Machine-learning estimates, not calculations

Q: What does ML-predicted r2SCAN+rVV10 give for a rock-salt ThSe(100)/α-Pt₂Si(112) stack?
A: The interface separation energy is 2.52 J/m2.

Q: What does ML-predicted r2SCAN+rVV10 give for Ba(110) on HfO2(−111) (baddeleyite structure) (remark: this method failed a lab check: a work of adhesion's change between two substrates)?
A: The work of interfacial separation per unit area is 0.94 J/m2.

Task: estimate the ML-predicted r2SCAN+rVV10 result for a monoclinic TaSb₂(201̄)/cubic Mg₂Ge(110) stack (remark: this method failed a lab check: work of separation).
Answer: interface separation energy 1.19 J/m2

Q: What does ML-predicted r2SCAN+rVV10 give for a cubic NbC(100)/tetragonal Si₃Ge(110) [diamond structure (100)] stack (remark: this method failed a lab check: work of separation)?
A: The interface separation energy is 1.39 J/m2.

Q: What does ML-predicted r2SCAN+rVV10 give for a rhombohedral Ni₃C(101̄4)/cubic TiIr₃(110) stack?
A: The interface separation energy is 4.95 J/m2.

Q: What does ML-predicted r2SCAN+rVV10 give for I41/amd WB(112) on Fm-3m SrSe(100) (remark: this method failed a lab check: work of separation)?
A: The interface separation energy is 1.26 J/m2.

Q: What does ML-predicted r2SCAN+rVV10 give for P63/mmc Sr(10-10) on R-3m RbHoSe2(10-14) (remark: this method failed a lab check: work of separation)?
A: The interface separation energy is 0.85 J/m2.

Q: What does ML-predicted r2SCAN+rVV10 give for an orthorhombic ZnGeN₂(010)/orthorhombic Bi₂SiO₅(100) stack?
A: The interface separation energy is 2.5 J/m2.

Q: What does ML-predicted r2SCAN+rVV10 give for a cubic ScAl₃(110)/tetragonal V₃B₂(100) stack?
A: The interface separation energy is 3.97 J/m2.

Q: What does ML-predicted r2SCAN+rVV10 give for a tetragonal CuAu(101)/rhombohedral Ca₂AsI(101̄4) stack (remark: this method failed a lab check: work of separation)?
A: The interface separation energy is 1.21 J/m2.

Q: What does ML-predicted r2SCAN+rVV10 give for a fcc Ag(111)/cubic Yb(110) stack?
A: The interface separation energy is 1.86 J/m2.

Q: What does ML-predicted r2SCAN+rVV10 give for a hexagonal Ru(101̄1)/orthorhombic Ru₅Si₃(010) stack?
A: The interface separation energy is 4.87 J/m2.

Task: estimate the ML-predicted r2SCAN+rVV10 result for a cubic HoTl(111)/tetragonal SrTiN₂(001) stack (remark: this method failed a lab check: work of separation).
Answer: interface separation energy 1.22 J/m2

Q: What does ML-predicted r2SCAN+rVV10 give for a tetragonal TiH₂(101)/cementite-type Cr₃C(011) stack?
A: The interface separation energy is 3.61 J/m2.

Task: estimate the ML-predicted r2SCAN+rVV10 result for C2/m NbTe2(20-1) on P63mc ZnS(10-10) (remark: this method failed a lab check: work of separation).
Answer: interface separation energy 0.36 J/m2

Task: estimate the ML-predicted r2SCAN+rVV10 result for a bcc W(100)/hexagonal Pd₂Ge(101̄0) stack.
Answer: interface separation energy 4.28 J/m2

Task: estimate the ML-predicted r2SCAN+rVV10 result for Fm-3m NiSi2(111) on P21/c As2S3(010) (remark: this method failed a lab check: work of separation).
Answer: interface separation energy 0.53 J/m2

Task: estimate the ML-predicted r2SCAN+rVV10 result for a fcc Pd(111)/cubic Fe₄N(100) stack.
Answer: interface separation energy 4.86 J/m2

Q: What does ML-predicted r2SCAN+rVV10 give for a fcc Pb(110)/cubic CuI(100) stack (remark: this method failed a lab check: work of separation)?
A: The interface separation energy is 0.49 J/m2.

Q: What does ML-predicted r2SCAN+rVV10 give for P63/mmc PdTe(10-10) on Fm-3m K2SnCl6(110) (remark: this method failed a lab check: work of separation)?
A: The interface separation energy is 0.17 J/m2.

Q: What does ML-predicted r2SCAN+rVV10 give for R-3m Ge4As2Te7(0001) on R-3m GaGeTe(0001)?
A: The interface separation energy is 0.29 J/m2.

Q: What does ML-predicted r2SCAN+rVV10 give for Cmcm ScGe2(021) on Pm-3m TbMg(100)?
A: The interface separation energy is 2.71 J/m2.

Task: estimate the ML-predicted r2SCAN+rVV10 result for a tetragonal PrOCl(001)/cubic CsH(100) stack.
Answer: interface separation energy 0.18 J/m2

Task: estimate the ML-predicted r2SCAN+rVV10 result for P6/mmm SrPd5(0001) on P63/mmc Co(10-11).
Answer: interface separation energy 3.47 J/m2

Task: estimate the ML-predicted r2SCAN+rVV10 result for a hexagonal NbB₂(0001)/orthorhombic Ge₂ON₂(110) stack (remark: this method failed a lab check: work of separation).
Answer: interface separation energy 3.08 J/m2

Task: estimate the ML-predicted r2SCAN+rVV10 result for Im-3m W(110) on P4/nmm PrOCl(001) (remark: this method failed a lab check: work of separation).
Answer: interface separation energy 0.61 J/m2

Task: estimate the ML-predicted r2SCAN+rVV10 result for an orthorhombic TiGe₂(001)/cubic BaSnO₃(100) stack (remark: this method failed a lab check: work of separation).
Answer: interface separation energy 1.81 J/m2

Q: What does ML-predicted r2SCAN+rVV10 give for a hexagonal C(0001)/trigonal SrMg₂N₂(0001) stack (remark: this method failed a lab check: work of separation)?
A: The interface separation energy is 0.55 J/m2.

Q: What does ML-predicted r2SCAN+rVV10 give for an α-Li₃N(112̄0)/wurtz-stannite Cu₂MgSiS₄(010) stack?
A: The interface separation energy is 1.57 J/m2.

Q: What does ML-predicted r2SCAN+rVV10 give for an orthorhombic SrNbO₃(010)/tetragonal Pd₄S(001) stack?
A: The interface separation energy is 2.43 J/m2.

Q: What does ML-predicted r2SCAN+rVV10 give for a cubic C(100)/tetragonal BiOF(001) stack?
A: The interface separation energy is 0.53 J/m2.

Q: What does ML-predicted r2SCAN+rVV10 give for a β′-NbRu(101)/trigonal SnS₂(0001) stack (remark: this method failed a lab check: work of separation)?
A: The interface separation energy is 3.26 J/m2.